Estimated by a model fitted to DFT

| Crystal | Functional | Remark | Work of separation [J/m²] |
|---|---|---|---|
| film of face-centered cubic Pd(111) on AlB2-type YbSi₂(112̄0) | ML-r2SCAN+rVV10 | - | 3.91 |
| Mo(110) on Hf-ended SrHfO3(010) (orthorhombic perovskite structure) | ML-r2SCAN+rVV10 | this method failed a lab check: a work of adhesion's change between two substrates | 1.77 |
| film of cubic YMg(110) on cubic CoSi(110) | ML-r2SCAN+rVV10 | - | 2.98 |
| P63/mmc GaSe(0001) on Pnma YCuS2(100) | ML-r2SCAN+rVV10 | - | 0.27 |
| film of cubic HfRu(111) on trigonal CaMg₂Sb₂(0001) | ML-r2SCAN+rVV10 | this method failed a lab check: work of separation | 3.01 |
| Pnma Ni2Si(100) on Fm-3m Pd(111) | ML-r2SCAN+rVV10 | - | 4.21 |
| film of rutile-type IrO₂(100) on orthorhombic MgB₄(101) | ML-r2SCAN+rVV10 | this method failed a lab check: work of separation | 3.13 |
| film of cubic Ba₃SnO(110) on orthorhombic AlGaN₂(100) [wurtzite (11-20)] | ML-r2SCAN+rVV10 | this method failed a lab check: work of separation | 1.07 |
| film of cubic PtAl(110) on cubic RhSi(110) | ML-r2SCAN+rVV10 | - | 3.83 |
| film of rhombohedral PdCoO₂(011̄2) on 4H-CdBr₂(0001) [4H polytype] | ML-r2SCAN+rVV10 | this method failed a lab check: work of separation | 0.36 |
| film of hexagonal Ru(101̄0) on orthorhombic V₃B₄(110) | ML-r2SCAN+rVV10 | - | 5.29 |
| Fd-3m Ti2C(100) on Im-3m W(100) | ML-r2SCAN+rVV10 | - | 6.51 |
| Pnma Ir2Si(001) on C2/m Ni3Sn4(001) | ML-r2SCAN+rVV10 | - | 2.83 |
| film of trigonal HfTe₂(0001) on hexagonal MoC(101̄0) | ML-r2SCAN+rVV10 | - | 0.52 |
| film of hexagonal Re(0001) on rhombohedral LiRhO₂(0001) | ML-r2SCAN+rVV10 | this method failed a lab check: work of separation | 0.69 |
| film of tetragonal Mn₂Au(110) on orthorhombic GeS(100) | ML-r2SCAN+rVV10 | this method failed a lab check: work of separation | 1.09 |